crystal & space group & functional & predicted band gap [eV] \\
\hline
Be4Zn4Cu3Ni3N8O2 & R-3m & ML-GW (G0W0 from r2SCAN) & 0.3 \\
Li2Ag(CO3)2 & P-1 & ML-DFT-HSE06 & 2.2 \\
Be10Si6Ge4Sb15P5 & C2 & ML-GW (G0W0 from r2SCAN) & 1.1 \\
KEuCr2O8 & P-3m1 & ML-DFT-HSE06 & 3.1 \\
Cs4Mn2VPtS8 & C2/m & ML-DFT-HSE06 & 1.3 \\
MgZr2In2Cu4 & P6/mmm & ML-DFT-HSE06 & 0.0 \\
LiMg2ZnInO5 & P1 & ML-DFT-HSE06 & 3.8 \\
TlMg5V3O13 & C2/c & ML-DFT-HSE06 & 4.3 \\
Ba7Mg7Zn2Hg16O32 & P-1 & ML-DFT-HSE06 & 3.2 \\
Pd3Ge2 & Ibam & ML-DFT-HSE06 & 0.0 \\
MnNi6Ge6 & P6/mmm & ML-DFT-HSE06 & 0.0 \\
K2CeY2S6 & C2/m & ML-DFT-HSE06 & 2.5 \\